Machine-learning estimates, not calculations

{"formula": "P4/nmm ZrS(001) on Fm-3m Au(111)", "xc": "ML-r2SCAN+rVV10", "ideal work of separation (W_sep) [J m⁻²]": 1}
{"formula": "hexagonal LaZn5(11-21)/hexagonal TaB2(10-12) stack", "xc": "ML-r2SCAN+rVV10", "ideal work of separation (W_sep) [J m⁻²]": 3}
{"formula": "rhombohedral Ba3As2O8(01-12)/perovskite LaRhO3(001) stack", "xc": "ML-r2SCAN+rVV10", "ideal work of separation (W_sep) [J m⁻²]": 1.4}
{"formula": "cubic SrMg(110)/trigonal IrGe4(10-11) stack", "xc": "ML-r2SCAN+rVV10", "ideal work of separation (W_sep) [J m⁻²]": 1.9}
{"formula": "orthorhombic TlI(001)/perovskite KTaO3(110) stack", "xc": "ML-r2SCAN+rVV10", "ideal work of separation (W_sep) [J m⁻²]": 0.6}
{"formula": "TiSi2(010) (Fddd)/cubic LiZn(110) stack", "xc": "ML-r2SCAN+rVV10", "ideal work of separation (W_sep) [J m⁻²]": 2.2}
{"formula": "Pm-3n V3Sb(110) on P6/mmm LaZn5(0001)", "xc": "ML-r2SCAN+rVV10", "ideal work of separation (W_sep) [J m⁻²]": 3.8}
{"formula": "rock-salt LiF(100)/cubic ScF3(100) stack", "xc": "ML-r2SCAN+rVV10", "ideal work of separation (W_sep) [J m⁻²]": 0.2}